Estimates, from a fitted model

Columns: ML-estimated shear modulus [GPa]; ML-estimated melting point T_m [K]; ML-estimated formation enthalpy [eV per atom]; ML-estimated thermal conductivity [W/m·K]; ML-estimated bulk modulus [GPa]
Ag3 As1 23.0, 915, 0.03, 21, 90
Pd2 Sb2 Ti1 Zn1 (space group F-43m) 38.1, 1206, -0.61, 2.8, 100
BeCl0.12F1.88 21.5, 782, -3.43, 4.4, 23
Mg$_2$Si$_{0.4312}$Ge$_{0.0088}$Sn$_{0.55}$Sb$_{0.01}$ 38.9, 1172, -0.26, 3.5, 47
HfFe3 76, 1874, -0.21, 17, 160
AuI3 6.9, 504, -0.06, 0.71, 13
B4 Si1 134, 1860, -0.05, 46, 170
Hg2 S2 Te2 Zr1 15.3, 1068, -0.69, 0.53, 33
SiFeAl12 51, 1019, -0.13, 28, 90
CeAg3Te3P3O20 29.8, 1089, -1.74, 1.9, 75
Ce2 Mo2 P3 60, 1940, -1.10, 3.4, 120
P1 Sc6 38.5, 1723, -0.56, 3.1, 68
In1 Se1 Ti2 47.2, 1624, -0.76, 5.0, 100
BaLiCl3 18.5, 936, -2.63, 1.2, 35
Al$_{2.52}$Pt$_{1.48}$ 65, 1768, -0.94, 73, 160
AlMg2Mn 39.6, 1125, -0.07, 15, 63
Sr$_{1.2}$Ca$_{0.8}$ZnAs$_2$ 32.1, 1488, -1.07, 1.5, 50
LaAl$_{0.2}$Ni$_{4.8}$ 60, 1612, -0.28, 29, 140
La$_{0.96}$Ce$_{0.04}$ 13.8, 1126, -0.03, 9, 27
As6 Cd1 Ni1 (space group Im-3) 33.1, 885, -0.11, 10, 80
Eu0.92Ni4Sb3.8Ga8.2 42.6, 1045, -0.41, 14, 80
RbMg0.95Cu0.05F3 41.4, 1260, -3.49, 3.8, 67
Cl4 Sn1 4.60, 290, -1.07, 1.3, 8
Cu1 Ni3 Zr1 75, 1444, -0.37, 18, 170